Estimates, from a fitted model

# ML-estimated Debye temperature [K]; ML-estimated coefficient of thermal conductivity [W/(m K)]
Mo$_5$P$_{2.2}$B$_{0.8}$ = 490, 16
fluorine = 160, 2.3
V$_{0.88}$Ta$_{0.12}$ = 340, 22
TlNi$_2$P [Fm$\bar{3}$m] = 230, 21
EuCo$_2$B$_2$N = 450, 14
SiSrIr1.84Rh0.16 = 240, 9
SrIrGe$_3$ = 260, 19
Sc4Ru3 = 330, 36
MgNiO$_3$ = 630, 11
BaFe$_2$Si$_2$ [I4/mmm] = 360, 3.7
LuSiF [P63mc] = 360, 13
Sm5(SnSb)2 = 220, 4.8
ErOs2 [P63/mmc] = 270, 11
CuTe$_{3.9}$Ir$_2$S$_{0.1}$ = 160, 3.4
PrEr$_2$I$_3$Br$_6$ = 130, 0.59
SiH$_6$C$_3$NCl$_5$O = 200, 1.2
BaFe2Ge2 = 280, 2.1
CrSeCl = 250, 4.5
Lu$_{0.61}$Y$_{0.39}$ = 190, 12
La$_{2.7}$Pr$_{0.3}$Ni$_2$B$_2$N$_{2.9}$ = 330, 13
GaNi3N2 = 400, 20
Ce$_3$Rh = 130, 1.3
Ba$_{0.92}$Ni$_4$Sb$_{8.2}$Sn$_{3.8}$ = 260, 14
Ti$_3$Ge$_{0.94}$Si$_{0.06}$C$_2$ = 730, 35